According to ML-r2SCAN with HSE06 band edges, a vanadium-for-Mg substitution in MgP2Si in I-42d (remark: further charges may be stable) has a (+/0) thermodynamic transition level above the valence band edge of 1.0 eV.
According to ML-r2SCAN with HSE06 band edges, the point defect H_i in protactinium rhodium antimonide Pa3Rh3Sb4 in I-43d (remark: further charges may be stable) has a (+/0) thermodynamic transition level above the valence band edge of 0.6 eV.